Surrogate-model predictions (not first-principles results).

We ran ML-r²SCAN+rVV10 with HSE06 band edges on HgF2(110) grown on CuGaS2(101), lattice match 2 and found that its conduction offset (film less substrate) is -1.67 eV.
When cubic C(111) grown on Li2AgSb(110) is calculated with ML-r²SCAN+rVV10 with HSE06 band edges, the conduction offset (film less substrate) is 3.06 eV.
When AlInP2(100) [zincblende (110)] grown on Th2N2Te(102) is calculated with ML-r²SCAN+rVV10 with HSE06 band edges, the conduction offset (film less substrate) is -0.08 eV.
We ran ML-r²SCAN+rVV10 with HSE06 band edges on CdZnTe2(100) [zincblende (110)] grown on NdPdBi(110) (remark: 4f levels left out) and found that its conduction offset (film less substrate) is 0.22 eV.
We ran ML-r²SCAN+rVV10 with HSE06 band edges on ferroelectric orthorhombic HfO2(110) grown on trigonal La2O3(01-11) and found that its conduction offset (film less substrate) is 0.31 eV.
When R-3 MgPSe3(0001) on P63mc ZnO(0001)A is calculated with ML-r²SCAN+rVV10 with HSE06 band edges, the conduction offset (film less substrate) is 1.76 eV.
When Dy2O3(110) grown on K2PtS2(011) is calculated with ML-r²SCAN+rVV10 with HSE06 band edges (remark: 4f levels left out), the conduction offset (film less substrate) is 1.29 eV.
We ran ML-r²SCAN+rVV10 with HSE06 band edges on F-43m SiGe(110) on Pnma Mg2SiO4(100) and found that its conduction offset (film less substrate) is -2.52 eV.
When Bi2O3(010) grown on PbS(110), lattice match 2 is calculated with ML-r²SCAN+rVV10 with HSE06 band edges, the conduction offset (film less substrate) is 0.96 eV.
We ran ML-r²SCAN+rVV10 with HSE06 band edges on Ga2Se3(010) grown on RbSmO2(0001) (remark: 4f levels left out) and found that its conduction offset (film less substrate) is -4.00 eV.
When Na2O(111) grown on Si(100) is calculated with ML-r²SCAN+rVV10 with HSE06 band edges, the conduction offset (film less substrate) is 1.33 eV.
We ran ML-r²SCAN+rVV10 with HSE06 band edges on BaMg2As2(0001) grown on K3Sb(10-10) and found that its conduction offset (film less substrate) is 0.50 eV.
We ran ML-r²SCAN+rVV10 with HSE06 band edges on LiH(100) grown on TlBr(110), lattice match 3 and found that its conduction offset (film less substrate) is 2.49 eV.
We ran ML-r²SCAN+rVV10 with HSE06 band edges on P-3m1 Ag2BaS2(10-11) on I4/mmm Ca4Bi2O(001) and found that its conduction offset (film less substrate) is -0.80 eV.
We ran ML-r²SCAN+rVV10 with HSE06 band edges on Gd2Ti2O7(100) grown on AlAs(110) (remark: 4f levels left out) and found that its conduction offset (film less substrate) is -0.74 eV.
When Cmcm SnSe(010) on Fm-3m KH(100) is calculated with ML-r²SCAN+rVV10 with HSE06 band edges, the conduction offset (film less substrate) is -2.83 eV.
We ran ML-r²SCAN+rVV10 with HSE06 band edges on Ca3V2O8(100) grown on SiO2(001) (P4_12_12) and found that its conduction offset (film less substrate) is -1.41 eV.
When I-42m Zr3GeO8(001) on Pm-3m K3AuO(110), fit 2 is calculated with ML-r²SCAN+rVV10 with HSE06 band edges, the conduction offset (film less substrate) is 0.76 eV.
When cubic HfO2(110) grown on Pr2O2Te(103) is calculated with ML-r²SCAN+rVV10 with HSE06 band edges (remark: 4f levels left out), the conduction offset (film less substrate) is 0.47 eV.
We ran ML-r²SCAN+rVV10 with HSE06 band edges on CuBSe2(101) grown on GdAlO3(100), lattice match 4 (remark: 4f levels left out) and found that its conduction offset (film less substrate) is -1.11 eV.
When Fd-3m C(111) on Pnma Ca2Si(100) is calculated with ML-r²SCAN+rVV10 with HSE06 band edges, the conduction offset (film less substrate) is 3.33 eV.
We ran ML-r²SCAN+rVV10 with HSE06 band edges on Pna21 MgSiN2(010) on F-43m GaAs(110) and found that its conduction offset (film less substrate) is 2.26 eV.
We ran ML-r²SCAN+rVV10 with HSE06 band edges on BaMg2Bi2(0001) grown on InP(110), lattice match 2 and found that its conduction offset (film less substrate) is 0.21 eV.
When P3121 GeO2(10-10) on Fm-3m RbI(110) is calculated with ML-r²SCAN+rVV10 with HSE06 band edges, the conduction offset (film less substrate) is -1.37 eV.
When rhombohedral MoS2(0001) grown on BaMoO4(112) is calculated with ML-r²SCAN+rVV10 with HSE06 band edges, the conduction offset (film less substrate) is -1.72 eV.
We ran ML-r²SCAN+rVV10 with HSE06 band edges on P-62m NaO(10-10) on R-3m Bi2Te3(0001) and found that its conduction offset (film less substrate) is 3.45 eV.
We ran ML-r²SCAN+rVV10 with HSE06 band edges on K3P(10-10) grown on BaSb2O6(10-12) and found that its conduction offset (film less substrate) is -0.07 eV.
We ran ML-r²SCAN+rVV10 with HSE06 band edges on CdF2(110) grown on SiSe2(010) and found that its conduction offset (film less substrate) is 0.35 eV.
When RuSe2(100) grown on Y2MoO6(100) is calculated with ML-r²SCAN+rVV10 with HSE06 band edges, the conduction offset (film less substrate) is -0.76 eV.
When SrF2(111) grown on KI(110) is calculated with ML-r²SCAN+rVV10 with HSE06 band edges, the conduction offset (film less substrate) is 0.86 eV.
We ran ML-r²SCAN+rVV10 with HSE06 band edges on Fm-3m LiH(100) on P63mc ZnO(11-20) and found that its conduction offset (film less substrate) is 2.03 eV.
We ran ML-r²SCAN+rVV10 with HSE06 band edges on K2Te(111) grown on La2Pd2O5(110) and found that its conduction offset (film less substrate) is 0.21 eV.